Neural-network predictions for possibly hypothetical materials:

Formula	Space group	Theory	Remark	Result
HfSe2(0001) (P-3m1) grown on InP(111)B (F-43m)	-	ML-r2SCAN+rVV10	this method failed a lab check	work of interfacial separation 0.4 J m⁻²
monoclinic CsRb2AlP2	No. 15	ML-r2SCAN meta-GGA	-	ion-clamped dielectric constant (r²SCAN) 5.4
TaNi2 on AlP(001)	-	ML-r2SCAN meta-GGA	-	γ_int 1.0 J m⁻²
tetragonal CsTcO4(310) surface	No. 88	ML-r2SCAN meta-GGA	-	VBM depth below vacuum 7.7 eV